Estimates for ideal, clean interfaces

Sr(0001) on Sb2Te3(0001) by ML-estimated r2SCAN+rVV10 (remark: this method failed a lab check: work of separation) → separation work 1.49 J/m²
LiPb(11-20) on Bi12SiO20(110) by ML-estimated r2SCAN+rVV10 (remark: this method failed a lab check: work of separation) → separation work 1.04 J/m²
In(110) on HgCdTe2(001) [zincblende (100)] by ML-estimated r2SCAN+rVV10 (remark: this method failed a lab check: work of separation) → separation work 0.46 J/m²
TbTe(100) on PbS(100) by ML-estimated r2SCAN+rVV10 (remark: this method failed a lab check: work of separation) → separation work 1 J/m²
ScNi2(111) on LaGa2(0001) by ML-estimated r2SCAN+rVV10 → separation work 3.35 J/m²
Te(10-10) on BaBiO3(010) by ML-estimated r2SCAN+rVV10 → separation work 0.7 J/m²
HfO2(010) [Pbca] on MnS(100) by ML-estimated r2SCAN+rVV10 → separation work 1.81 J/m²
Ru(0001) on HfSiO4(101) (zircon structure) by ML-estimated r2SCAN+rVV10 (remark: this method failed a lab check: a work of adhesion's change between two substrates) → ideal work of separation (W_sep) 1.38 J/m²